Estimated by a model fitted to DFT

Task: estimate the ML-HSE06 result for a single N interstitial and K occupying one Hf site on neighbouring sites in monoclinic HfO2.
Answer: pair binding energy (K_Hf(-3) + N_i(+1) → K_Hf–N_i(-2)) 1.83 eV

Task: estimate the ML-HSE06 result for substitutional Te on the Ge site and P occupying one Ge site side by side in germanium.
Answer: charge-neutral pair binding energy 0.33 eV

Q: What does surrogate HSE06 give for P at a Si site paired with Sn at a Si site in 4H-SiC?
A: The energy released by the reaction P_Si(+1) + Sn_Si(0) → P_Si–Sn_Si(+1) is 0.03 eV.

Task: estimate the estimated HSE06 result for Fe in place of one Al atom paired with Mn replacing an Al atom in wurtzite AlN.
Answer: pair binding energy (Fe_Al(0) + Mn_Al(-1) → Fe_Al–Mn_Al(-1)) 0.29 eV

Task: estimate the surrogate HSE06 result for a complex of Mo on the Al sublattice and interstitial Li at nearest-neighbour separation in theta-Al2O3 (C2/m).
Answer: complex binding energy, Mo_Al(-2) + Li_i(+1) → Mo_Al–Li_i(-1) 1.96 eV

Q: What does surrogate HSE06 give for Ag on the Ga sublattice as a nearest neighbour of a single In atom replacing Ga in β-Ga2O3 (C2/m)?
A: The pair binding energy (Ag_Ga(0) + In_Ga(0) → Ag_Ga–In_Ga(0)) is 0.03 eV.

Task: estimate the ML-predicted HSE06 result for Sn substituting for Ga next to Cl at an interstitial site in zinc-blende GaAs (F-43m).
Answer: pair binding energy (Sn_Ga(+1) + Cl_i(-1) → Sn_Ga–Cl_i(0)) 0.44 eV

Q: What does ML-estimated HSE06 give for the Li_Ga substitutional defect directly beside the Mn_i defect in wurtzite GaN?
A: The complex binding energy, Li_Ga(-2) + Mn_i(+1) → Li_Ga–Mn_i(-1) is 2.27 eV.

Q: What does ML-predicted HSE06 give for the 1NN complex of K substituting for Hf with one Mg atom in place of a host Hf atom in Hf0.5Zr0.5O2 in hafnia's polar orthorhombic form, with Hf and Zr in alternate (001) planes?
A: The defect-pair binding energy for K_Hf(+1) + Mg_Hf(-1) → K_Hf–Mg_Hf(0) is 1.68 eV.

Task: estimate the ML-estimated HSE06 result for a complex of Ga substituting for C and interstitial K in C (Fd-3m).
Answer: energy released by the reaction Ga_C(-1) + K_i(+1) → Ga_C–K_i(0) 1.26 eV

Task: estimate the estimated HSE06 result for the Na_Ga-V_Zn complex in InGaZnO4 (P2/m) (an ordered alloy).
Answer: energy lowering upon pairing, Na_Ga(-2) + v_Zn(-1) → Na_Ga–v_Zn(-3) -0.15 eV

Q: What does ML-estimated HSE06 give for Se occupying one O site immediately neighbouring the Sr_Zr substitutional defect in m-ZrO2?
A: The energy released by the reaction Se_O(+2) + Sr_Zr(-2) → Se_O–Sr_Zr(0) is 1.45 eV.